Estimated by a model fitted to DFT

Calculations on I4/mmm ZrAl3(001) on Pm-3m NiAl(110) with ML-estimated r²SCAN+rVV10 yield an interface separation energy of 3.01 J m-2.
With ML-estimated r²SCAN+rVV10, we obtain for Fd-3m Pd13Te3(111) on P63/mmc Ti(0001) an interface separation energy of 4.53 J m-2.
Calculations on the Au(111)/TiAl-terminated antiperovskite-structured Ti3AlC(001) interface with ML-estimated r²SCAN+rVV10 (remark: this method has passed no lab check, and failed one on pairs that react) yield a work of interfacial separation per unit area of 3.02 J m-2.
Calculations on P63/mmc Sr(0001) on Cmcm TaB(001) with ML-estimated r²SCAN+rVV10 yield an interface separation energy of 1.96 J m-2.
Calculations on Cu3NbSe4(100)/Pb2ZrTiO6(110) [perovskite (100)] with ML-estimated r²SCAN+rVV10 yield an interface separation energy of 0.93 J m-2.
Calculations on I-42d CdGeAs2(100) on P-43m Cu3TaTe4(100) with ML-estimated r²SCAN+rVV10 yield an interface separation energy of 0.71 J m-2.
With ML-estimated r²SCAN+rVV10, we obtain for the Tl(0001)/V-terminated A15-structured V3Si(111) interface (remark: this method has passed no lab check, and failed one on pairs that react) a work of interfacial separation per unit area of 2.2 J m-2.
Calculations on Ti2AlN(10-10)/BaZnOS(110) with ML-estimated r²SCAN+rVV10 (remark: this method failed a lab check: work of separation) yield an interface separation energy of 1.88 J m-2.
With ML-estimated r²SCAN+rVV10, we obtain for monoclinic MoO2(010)/Sn(100) an interface separation energy of 0.65 J m-2.
With ML-estimated r²SCAN+rVV10, we obtain for TiAlN2(110) [rock salt (100)]/ScRh3(100) an interface separation energy of 3.1 J m-2.
Calculations on Cu3Sn(100)/AlPO4(10-10) with ML-estimated r²SCAN+rVV10 (remark: this method failed a lab check: work of separation) yield an interface separation energy of 0.52 J m-2.
With ML-estimated r²SCAN+rVV10, we obtain for Pt2Si(100)/PbSe(100) (remark: this method failed a lab check: work of separation) an interface separation energy of 1.18 J m-2.
With ML-estimated r²SCAN+rVV10, we obtain for P63/mmc InSe(0001) on I41/amd YVO4(100) an interface separation energy of 0.29 J m-2.
With ML-estimated r²SCAN+rVV10, we obtain for Ta5B6(010)/monoclinic BiVO4(010) (remark: this method failed a lab check: work of separation) an interface separation energy of 1.67 J m-2.
Calculations on the Pd(111)/Ca-terminated orthorhombic perovskite-structured CaZrO3(010) interface with ML-estimated r²SCAN+rVV10 (remark: this method failed a lab check: a work of adhesion's change between two substrates) yield a work of interfacial separation per unit area of 1.24 J m-2.
With ML-estimated r²SCAN+rVV10, we obtain for Co2B(211)/BiOF(001) (remark: this method failed a lab check: work of separation) an interface separation energy of 0.88 J m-2.